{"compound": "tetragonal NaBi₇Se₆O₂₃", "space_group": "P4₂nm, no. 102", "method": "ML-HSE06", "estimated least direct gap with spin-orbit coupling [eV]": 3.88}
{"compound": "monoclinic Mg₂SbHS₂O₂", "space_group": "P2₁, no. 4", "method": "ML-HSE06", "estimated least direct gap with spin-orbit coupling [eV]": 3.49}
{"compound": "Ca2As2S7", "space_group": "Imma", "method": "ML-GW (G0W0@r2SCAN)", "estimated least direct gap with spin-orbit coupling [eV]": 2.33}
{"compound": "tetragonal BaIn₁₂SbSe₂Cl₃F₁₀", "space_group": "P4/nmm, no. 129", "method": "ML-HSE06", "estimated least direct gap with spin-orbit coupling [eV]": 1.38}
{"compound": "monoclinic Mn₅Sn₃Pb₂Se₆S₄", "space_group": "P2₁/c, no. 14", "method": "ML-r2SCAN+rVV10", "estimated least direct gap with spin-orbit coupling [eV]": 0.70}
{"compound": "triclinic La₄MgO₈", "space_group": "P1̄, no. 2", "method": "ML-GW (G0W0@r2SCAN)", "estimated least direct gap with spin-orbit coupling [eV]": 5.01}
{"compound": "orthorhombic Sr₃AlBi₃", "space_group": "Cmce, no. 64", "method": "ML-r2SCAN+rVV10", "estimated least direct gap with spin-orbit coupling [eV]": 0.25}
{"compound": "trigonal ordered Cs₀.₇₅Na₀.₂₅Cd₀.₅Hg₀.₅Sb", "space_group": "P3̄m1, no. 164", "method": "ML-HSE06", "estimated least direct gap with spin-orbit coupling [eV]": 0.28}
{"compound": "monoclinic RbP₂IO₈", "space_group": "C2/m, no. 12", "method": "ML-HSE06", "estimated least direct gap with spin-orbit coupling [eV]": 3.70}
{"compound": "trigonal KCdRhF₆", "space_group": "P3̄1c, no. 163", "method": "ML-HSE06", "estimated least direct gap with spin-orbit coupling [eV]": 4.48}
{"compound": "orthorhombic CaGeSe₂", "space_group": "Pmn2₁, no. 31", "method": "ML-r2SCAN+rVV10", "estimated least direct gap with spin-orbit coupling [eV]": 1.03}
{"compound": "monoclinic Na₃TlHg₂I₄F₄", "space_group": "C2/m, no. 12", "method": "ML-HSE06", "estimated least direct gap with spin-orbit coupling [eV]": 2.87}
{"compound": "LaCuSiS3", "space_group": "P-1", "method": "ML-HSE06", "estimated least direct gap with spin-orbit coupling [eV]": 2.40}
{"compound": "monoclinic C₈H₁₀I₂O₄Pb₂", "space_group": "P2₁/c, no. 14", "method": "ML-r2SCAN+rVV10", "estimated least direct gap with spin-orbit coupling [eV]": 2.76}
{"compound": "TaBr5O7F2", "space_group": "Cc", "method": "ML-HSE06", "estimated least direct gap with spin-orbit coupling [eV]": 3.40}
{"compound": "rhombohedral Ce₃Hf₂₁FeNi₂O₅₂", "space_group": "R3m, no. 160", "method": "ML-HSE06", "estimated least direct gap with spin-orbit coupling [eV]": 2.37}
{"compound": "K2Co4S7", "space_group": "C2/c", "method": "ML-HSE06", "estimated least direct gap with spin-orbit coupling [eV]": 1.67}
{"compound": "tetragonal NaPb₂Sb₃O₁₀", "space_group": "P4/mmm, no. 123", "method": "ML-HSE06", "estimated least direct gap with spin-orbit coupling [eV]": 3.15}
{"compound": "triclinic CsTlSnS₃", "space_group": "P1̄, no. 2", "method": "ML-HSE06", "estimated least direct gap with spin-orbit coupling [eV]": 2.87}
{"compound": "monoclinic ordered TlCl₀.₆Br₀.₄", "space_group": "C2/m, no. 12", "method": "ML-r2SCAN+rVV10", "estimated least direct gap with spin-orbit coupling [eV]": 2.26}
{"compound": "triclinic CuGa₆Sb₇Pt₈Cl₂₄", "space_group": "P1̄, no. 2", "method": "ML-HSE06", "estimated least direct gap with spin-orbit coupling [eV]": 1.70}
{"compound": "LiAs", "space_group": "C2/m", "method": "ML-HSE06", "estimated least direct gap with spin-orbit coupling [eV]": 0.84}
{"compound": "monoclinic RbLiThCl₆", "space_group": "Cm, no. 8", "method": "ML-r2SCAN+rVV10", "estimated least direct gap with spin-orbit coupling [eV]": 5.01}
{"compound": "trigonal CsFrNaSb", "space_group": "P3̄m1, no. 164", "method": "ML-r2SCAN+rVV10", "estimated least direct gap with spin-orbit coupling [eV]": 0.59}